Estimates for ideal, clean interfaces

P-6m2 NbN(10-10) on I4/mmm KrF2(112) / ML-predicted r²SCAN+rVV10 (remark: this method failed a lab check: work of separation) / work of separation: 2.66 J/m2
I4/mmm HfH2(101) on P-3m1 Ag2F(10-10) / ML-predicted r²SCAN+rVV10 / work of separation: 2.5 J/m2
AcH$_{2}$ (111) grown on LaPt$_{2}$ (111) / ML-predicted r²SCAN+rVV10 / work of separation: 1.71 J/m2
ThTe (110) grown on Pd (111) / ML-predicted r²SCAN+rVV10 / work of separation: 3.72 J/m2
I4/mcm Ta2Si(112) on I4/mcm KInTe2(100) / ML-predicted r²SCAN+rVV10 (remark: this method failed a lab check: work of separation) / work of separation: 1.6 J/m2
R-3m Bi2Te2Se(0001) on P63/mmc BaNiO3(10-10) / ML-predicted r²SCAN+rVV10 / work of separation: 0.3 J/m2
AlO$_{2}$H (100) grown on LiI (110) / ML-predicted r²SCAN+rVV10 / work of separation: 0.28 J/m2
WSi$_{2}$ (001) grown on Ta$_{3}$B$_{2}$ (100) / ML-predicted r²SCAN+rVV10 / work of separation: 4.95 J/m2